Estimates, from a fitted model

Columns: ML-estimated Debye temperature [kelvin]; ML-estimated volume per atom [Å³]; ML-estimated melting point [K]; ML-estimated bulk modulus B [GPa]
BaCuPF: 295, 19.07, 1374, 69
K0.06Na0.94Fe1.58Se0.39: 293, 17.98, 1192, 54
V0.92Nb0.08: 360, 14.18, 2035, 170
Nd6Mn2O11: 375, 14.24, 2117, 136
PrAs2Ir: 274, 20.2, 1784, 122
Ca0.5Eu0.5Pt3P: 202, 17.37, 1662, 151
Ta0.83Hf0.17: 239, 18.89, 2794, 175
Sn2Al3: 285, 23.3, 664, 58
SbV: 303, 18.93, 1577, 84
LaGe12Os4: 342, 17.37, 1586, 145
HfRu2: 311, 16.01, 2343, 243
YZn3Fe6BrO13: 485, 11.82, 1600, 152
Y3Mn2Ge4: 323, 19.50, 1636, 90
BaSi2P2O2: 348, 18.93, 1568, 52
TiTa: 188, 17.75, 2069, 138
Te4Ir2O (Fd-3m): 195, 22.5, 1337, 96
Al0.96Ga0.04As0.533Sb0.467: 335, 25.4, 1411, 66
BaGa13: 284, 19.93, 689, 60
Ba0.7Sr0.3Pb3: 129, 32.6, 993, 34.3
Ba0.53Sr0.47LaCoO4 (I4/mmm): 388, 13.79, 1849, 119
Ti4Fe2S: 446, 14.20, 1673, 168
Tm5Nb2O12 (C2/m): 428, 12.85, 2324, 151
Y9Te2: 238, 30.4, 1816, 49.1
Re0.39Ta0.61: 320, 16.57, 3170, 267
ZnNi2Sb2S: 297, 17.73, 1118, 100
BaGeSe (P-6m2): 225, 30.0, 1416, 42.0
LaSiIr0.3Rh0.7: 217, 21.3, 1746, 109
Al0.8Pb0.2: 244, 20.3, 728, 63
K3Al3Se10: 173, 28.7, 831, 16.9
Sb2Sc: 263, 24.2, 1350, 65
Nd2Ho: 166, 32.8, 1327, 36.4
Au0.94Fe0.06: 160, 16.73, 1180, 166